Fe3Zn4AlK4S12 in Cc, Al-on-Zn antisite, at the defect's most favorable μ limit by ML-r²SCAN with HSE06 band edges (remark: further charges may be stable) → defect formation energy E^f for a mid-gap Fermi level 0.10 eV
HgCd2Te3 in Cc by ML-GW (G₀W₀@r²SCAN) → predicted band gap 1.01 eV
HfFeMnN3 in P6_3mc, temperature: 300 by ML-r2SCAN → r2SCAN-BTE orientationally averaged lattice thermal conductivity at 300 K in the isotopically pure limit 13.4 W m⁻¹ K⁻¹
ZnNa2B6O11 in C2/c by ML-r2SCAN → effective hole mass 8.1 m₀
single-layer Bi2Se3 contacted by Mg (10-10) by ML-r²SCAN+rVV10 → unrelaxed work of adhesion 1.86 J/m2
junction between In0.3125Ga0.6875As0.375Sb0.625 and Zn0.9375Hg0.0625Te, coherently strained to (110)-oriented GaSb by ML-HSE06 + spin-orbit coupling (remark: this method failed a lab check) → valence band offset ΔE_v (positive if lower in the second layer) 0.55 eV
W4Ge2O in I4/mmm by ML-r2SCAN → average linear thermal expansion coefficient at 300 K 7.2 10⁻⁶/K
MnCo2O4 in P6_3/m by ML-r²SCAN+U → G 43.5 GPa
amorphous Bi58Ta23Ga12Pb7 oxide by ML-r²SCAN+rVV10 (remark: a learned potential made the glass) → volumetric mass density 8.12 g/cm³
Ba2Ca2ZnSe5 in Cmc21 by ML-r²SCAN, quasi-harmonic to first order → mean linear thermal expansion coefficient at 300 K from r2SCAN 14.8 10⁻⁶/K
Ni2Mo3O8 in P63mc, Mo on Ni's site by ML-r²SCAN with HSE06 band edges (remark: further charges may be stable) → (+1/0) donor level above the valence band 2.05 eV
cubic SrHg (100) on top of tetragonal Si3Ge (112) [diamond structure (110)] by ML-r²SCAN+rVV10 with HSE06 band edges (remark: this method failed a lab check) → n-type SBH 0.46 eV